Estimates, from a fitted model

For each compound: ML-estimated indentation hardness [GPa]; ML-estimated Debye temperature Θ_D [K]; ML-estimated melting temperature T_m [K]; ML-estimated energy of formation [eV/atom]; ML-estimated volume per atom [Å³]
Er0.05Gd0.95Ga3C3: 9.5 478 1672 -0.20 13.55
Ni2GdSb2: 3.53 247 1571 -0.69 18.94
Ti0.51Zr0.49B2: 23.9 1045 3369 -1.1 9.35
Sn2Mn5Hf: 5.0 309 1475 -0.21 16.12
Sr0.08Ca2.92N2: 4.65 455 1680 -0.9 18.61
CeCuN: 8.1 335 1685 -1.1 15.70
P0.19Ti0.81N: 15.0 717 2046 -1.4 10.27
Al4PtC4 (P63mc): 12.4 609 1979 -0.29 11.63
Ir5HfSc2B2: 12.6 360 2331 -0.9 13.86
CsSiSe3: 1.07 130 861 -1.0 32.6
Sn0.9In0.1Bi4Te7: 0.67 151 835 -0.22 33.3
Ir0.25Pd0.75: 0.97 311 1788 0.08 14.46
WCo2: 11.2 438 1865 -0.02 12.14
B4Li9Sr: 2.67 416 928 -0.12 16.64
Bi2Mn3SeO: 1.68 161 1043 -0.68 20.9
K3HoSr5: 0.425 124 735 -0.01 56.9
PrB2: 11.6 539 2162 -0.56 13.35
CuLi: 0.81 283 751 -0.05 13.30
iridium diboride (Pmmn): 19.4 427 1748 -0.16 9.19
Ni10FeAl9: 3.43 493 1651 -0.57 12.05
Ca0.08Zn0.92SeO4: 3.97 360 972 -1.2 12.91
Mn3N: 9.3 484 1555 -0.31 10.94
V3Se2: 4.24 341 1896 -0.70 15.86
B0.8Y2.2La5S12: 3.32 297 1741 -2.3 23.2
Ca0.097Fe0.873Sb1.99As0.02O4 (P4_2/mbc): 2.67 263 1079 -1.5 15.68
Ti0.09W0.91C: 28.8 639 3085 -0.24 10.51
Pt0.84Rh0.16: 0.82 252 1791 0.02 14.88
Fe1.407Ba0.603Pd0.03Mo2.98O8: 8.2 432 1552 -2.1 11.63
Zn3Ge2WO9: 6.9 380 1546 -1.9 12.47
K2SnP2S6: 0.90 199 832 -0.78 25.9
Ta2N0.73As0.27C: 13.8 453 2854 -0.9 11.66
K2NaFeF6: 2.06 387 1072 -2.9 14.45